# A fitted model's guesses for real and hypothetical materials (not simulated directly)

According to ML-r²SCAN+rVV10, monolayer Bi2Te3 on Mo(110) has a work per unit area to rigidly separate the interface of 3.06 J m-2. According to ML-r²SCAN+rVV10, ML BiOI in contact with CuZn(110) has a work per unit area to rigidly separate the interface of 0.34 J m-2. According to ML-r²SCAN+rVV10, ML MoSSe (S side down) in contact with Zr(0001) has a work per unit area to rigidly separate the interface of 3.19 J m-2. At the ML-r²SCAN+rVV10 level, ML HfSe2 in contact with Ir(111) shows a work per unit area to rigidly separate the interface of 1.15 J m-2. According to ML-r²SCAN+rVV10, ML ZrS3 in contact with PdBi2 has a work per unit area to rigidly separate the interface of 0.36 J m-2. At the ML-r²SCAN+rVV10 level, ML Bi2Se3 in contact with Cd(10-10) shows a work per unit area to rigidly separate the interface of 0.45 J m-2. According to ML-r²SCAN+rVV10, monolayer ZrS2 on Au(110) has a work per unit area to rigidly separate the interface of 0.82 J m-2. According to ML-r²SCAN+rVV10, ML GeS in contact with Co(0001) has a work per unit area to rigidly separate the interface of 2.47 J m-2. According to ML-r²SCAN+rVV10, ML PtSe2 in contact with Ru(10-11) has a work per unit area to rigidly separate the interface of 2.15 J m-2. According to ML-r²SCAN+rVV10, ML PtS2 in contact with Sb(0001) has a work per unit area to rigidly separate the interface of 0.26 J m-2. According to ML-r²SCAN+rVV10, ML MoTe2 in contact with Sb(0001) has a work per unit area to rigidly separate the interface of 0.27 J m-2. According to ML-r²SCAN+rVV10, monolayer WSSe (Se side down) on NbSe2 has a work per unit area to rigidly separate the interface of 0.32 J m-2. According to ML-r²SCAN+rVV10, ML BiOCl in contact with Fe(110) has a work per unit area to rigidly separate the interface of 0.65 J m-2. At the ML-r²SCAN+rVV10 level, ML phosphorene in contact with NbSe2 shows a work per unit area to rigidly separate the interface of 0.31 J m-2. According to ML-r²SCAN+rVV10, ML PtTe2 in contact with Mg(10-10) has a work per unit area to rigidly separate the interface of 0.76 J m-2. At the ML-r²SCAN+rVV10 level, monolayer WSSe (S side down) on Ti3C2Cl2 shows a work per unit area to rigidly separate the interface of 0.29 J m-2.